Output of a DFT surrogate for possibly hypothetical materials

At the ML-r2SCAN+rVV10 with HSE06 band edges level, zirconium on the bismuth site in orthorhombic bismuth(III) selenide (Bi2Se3) [Pnma] (in the growth environment that most promotes this defect) (remark: further charges may be stable) shows a ΔHf (EF = E_VBM + Eg/2) of 0.4 eV. At the ML-r2SCAN+rVV10 with HSE06 band edges level, phosphorus on the selenium site in orthorhombic BaHgSe2 [Pmc2_1] (in the growth environment that most promotes this defect) (remark: further charges may be stable) shows a ΔHf (EF = E_VBM + Eg/2) of 1.4 eV. At the ML-r2SCAN with HSE06 band edges level, Fe on Ga's site in Ga2AlN3 [Imm2] (in the growth that favours it most) (remark: further charges may be stable) shows a ΔHf (EF = E_VBM + Eg/2) of 1.4 eV. At the ML model of the study of a defect (r2SCAN+rVV10, against HSE06's band edges) level, a hydrogen interstitial defect in orthorhombic SrCaMgP2 [Cmc2_1] (remark: further charges may be stable) shows a defect formation energy E_f (EF at midgap, most favorable chemical potentials) of 1.1 eV. At the ML-r2SCAN+rVV10 with HSE06 band edges level, Si on Ga's site in Ag2Ga2Te3Se [C2] (in the growth that favours it most) (remark: further charges may be stable) shows a ΔHf (EF = E_VBM + Eg/2) of 0.7 eV. At the ML-r2SCAN with HSE06 band edges level, a missing strontium atom in monoclinic strontium magnesium tungstate (Sr2MgWO6) [P2_1/c] (in the growth environment that most promotes this defect) (remark: further charges may be stable) shows a ΔHf (EF = E_VBM + Eg/2) of 1.6 eV. At the ML-r2SCAN with HSE06 band edges level, thorium on the yttrium site in orthorhombic yttrium oxyiodide (YOI) [Imm2] (in the growth environment that most promotes this defect) (remark: further charges may be stable) shows a ΔHf (EF = E_VBM + Eg/2) of -0.5 eV. According to ML-r2SCAN+rVV10 with HSE06 band edges, a silicon antisite on the tin site in triclinic BaSnSiS4 [P-1] (in the growth environment that most promotes this defect) (remark: further charges may be stable) has a ΔHf (EF = E_VBM + Eg/2) of 1.5 eV. At the ML-r2SCAN+rVV10 with HSE06 band edges level, a copper interstitial defect in orthorhombic K2AgSbS4 [Pnn2] (in the growth environment that most promotes this defect) (remark: further charges may be stable) shows a ΔHf (EF = E_VBM + Eg/2) of 1.2 eV. According to ML-r2SCAN with HSE06 band edges, a missing oxygen atom in monoclinic LaAs3O8 [P2_1/c] (in the growth environment that most promotes this defect) (remark: further charges may be stable) has a ΔHf (EF = E_VBM + Eg/2) of 1.1 eV. At the ML-r2SCAN with HSE06 band edges level, an aluminum interstitial in monoclinic barium aluminate (BaAl2O4) [P2_1] (in the growth environment that most promotes this defect) (remark: further charges may be stable) shows a ΔHf (EF = E_VBM + Eg/2) of -0.4 eV. According to an ML model of the study of a defect (r2SCAN+rVV10, against HSE06's band edges), a tellurium interstitial defect in hexagonal tungsten sulfoselenide (WSeS) [P6_3mc] (remark: further charges may be stable) has a defect formation energy E_f (EF at midgap, most favorable chemical potentials) of 4.9 eV. At the ML-r2SCAN+rVV10 with HSE06 band edges level, indium on the tin site in tetragonal Cu2MgSnTe4 [I-42m] (in the growth environment that most promotes this defect) (remark: further charges may be stable) shows a ΔHf (EF = E_VBM + Eg/2) of 0.1 eV. At the ML model of the study of a defect (r2SCAN, against HSE06's band edges) level, a silver interstitial defect in orthorhombic Y2TiO5 [Pnma] (remark: further charges may be stable) shows a defect formation energy E_f (EF at midgap, most favorable chemical potentials) of 2.4 eV. At the ML-r2SCAN+rVV10 with HSE06 band edges level, Se vacancy in Ag2ZnSnSe2S2 [Fmm2] (in the growth that favours it most) (remark: further charges may be stable) shows a ΔHf (EF = E_VBM + Eg/2) of 1.4 eV. At the ML-r2SCAN with HSE06 band edges level, a tellurium interstitial in orthorhombic In8SiGe2Te9PtO4 [Pmn2_1] (in the growth environment that most promotes this defect) (remark: further charges may be stable) shows a ΔHf (EF = E_VBM + Eg/2) of 1.5 eV. According to ML-r2SCAN with HSE06 band edges, oxygen on the phosphorus site in monoclinic cobalt diphosphide (CoP2) [P2_1/c] (in the growth environment that most promotes this defect) (remark: further charges may be stable) has a ΔHf (EF = E_VBM + Eg/2) of 1.8 eV. According to an ML model of the study of a defect (r2SCAN, against HSE06's band edges, with one trapped carrier's self-interaction removed), indium on the niobium site in monoclinic RhNbO4 [P2/c] (remark: further charges may be stable) has a defect formation energy E_f (EF at midgap, most favorable chemical potentials) of 0.7 eV. According to ML-r2SCAN with HSE06 band edges, a nitrogen interstitial in trigonal InSc2N3 [P-3m1] (in the growth environment that most promotes this defect) (remark: further charges may be stable) has a ΔHf (EF = E_VBM + Eg/2) of 4.4 eV. At the ML-r2SCAN with HSE06 band edges level, potassium on the barium site in orthorhombic BaSbO2Cl [Cmcm] (in the growth environment that most promotes this defect) (remark: further charges may be stable) shows a ΔHf (EF = E_VBM + Eg/2) of -0.3 eV. According to ML-r2SCAN with HSE06 band edges, nitrogen on the oxygen site in cubic Cd4Al6MoO16 [I-43m] (in the growth environment that most promotes this defect) (remark: further charges may be stable) has a ΔHf (EF = E_VBM + Eg/2) of 3.7 eV. According to ML-r2SCAN with HSE06 band edges, a nitrogen interstitial defect in rhombohedral Ba3W2O9 [R-3c] (in the growth environment that most promotes this defect) (remark: further charges may be stable) has a ΔHf (EF = E_VBM + Eg/2) of 4.5 eV. At the ML-r2SCAN with HSE06 band edges level, a hydrogen interstitial defect in orthorhombic chromium antimony trisulfide (CrSbS3) [Pnma] (in the growth environment that most promotes this defect) (remark: further charges may be stable) shows a ΔHf (EF = E_VBM + Eg/2) of 1.2 eV. At the ML-r2SCAN with HSE06 band edges level, Hg on Ag's site in Ag4HgGe2S7 [Cc] (in the growth that favours it most) (remark: further charges may be stable) shows a ΔHf (EF = E_VBM + Eg/2) of 0.0 eV. At the ML-r2SCAN with HSE06 band edges level, Sn on Bi's site in Bi2ZnZrO6 [R3] (in the growth that favours it most) (remark: further charges may be stable) shows a ΔHf (EF = E_VBM + Eg/2) of 1.2 eV. At the ML-r2SCAN with HSE06 band edges level, titanium on the germanium site in cubic SnGe2C3 [F-43m] (in the growth environment that most promotes this defect) (remark: further charges may be stable) shows a ΔHf (EF = E_VBM + Eg/2) of 1.5 eV. At the ML-r2SCAN with HSE06 band edges level, a missing barium atom in monoclinic ordered Ba0.2Ca0.8O [C2/m] (in the growth environment that most promotes this defect) (remark: further charges may be stable) shows a ΔHf (EF = E_VBM + Eg/2) of -0.3 eV. According to ML-r2SCAN with HSE06 band edges, Ba on Y's site in BaYAuSe3 [P21/m] (in the growth that favours it most) (remark: further charges may be stable) has a ΔHf (EF = E_VBM + Eg/2) of 0.9 eV. According to ML-r2SCAN with HSE06 band edges, a missing thorium atom in tetragonal ThSSe [P4/nmm] (in the growth environment that most promotes this defect) (remark: further charges may be stable) has a ΔHf (EF = E_VBM + Eg/2) of 2.1 eV. At the ML-r2SCAN+rVV10 with HSE06 band edges level, calcium on the indium site in tetragonal ordered In0.5Al0.5Sb [P-4m2] (in the growth environment that most promotes this defect) (remark: further charges may be stable) shows a ΔHf (EF = E_VBM + Eg/2) of 1.4 eV. According to ML-r2SCAN with HSE06 band edges, Cl on S's site in Ca2MgSeS2 [P3m1] (in the growth that favours it most) (remark: further charges may be stable) has a ΔHf (EF = E_VBM + Eg/2) of -0.7 eV. According to ML-r2SCAN+rVV10 with HSE06 band edges, a missing arsenic atom in triclinic ScAsSe3 [P-1] (in the growth environment that most promotes this defect) (remark: further charges may be stable) has a ΔHf (EF = E_VBM + Eg/2) of 0.9 eV.